Output of a DFT surrogate for possibly hypothetical materials:

When glassy Si–Al–B–O (24.6 at.% Si, 6.7 at.% Al, 3.9 at.% B and 64.9 at.% O) is calculated with ML-r2SCAN+rVV10 (remark: a learned potential made the glass), the Young's modulus E is 66 GPa. When glassy AsSeS (atomic ratio As:Se:S = 18:36:46) is calculated with ML-r2SCAN+rVV10 (remark: a learned potential made the glass), the Young's modulus E is 11.6 GPa. When glassy Al–Sn–P–Ga–O (12.2 at.% Al, 8.7 at.% Sn, 8.7 at.% P, 5.2 at.% Ga and 65.2 at.% O) is calculated with ML-r2SCAN+rVV10 (remark: a learned potential made the glass), the Young's modulus E is 101 GPa. When glassy Hf–Zr–Al–Sc–O (19.5 at.% Hf, 9.9 at.% Zr, 3.8 at.% Al, 1 at.% Sc and 65.9 at.% O) is calculated with ML-r2SCAN+rVV10 (remark: a learned potential made the glass), the Young's modulus E is 147 GPa.